Machine-learning estimates, not calculations

## Al(111) on CoSi(110)
ML-predicted r²SCAN+rVV10 results
remark: this method has passed no lab check, and failed one on pairs that react
work of separation: 2.3 J/m²

## Pnnm FeAs2(101) on F-43m ZrCoBi(100)
ML-predicted r²SCAN+rVV10 results
work of separation: 2.75 J/m²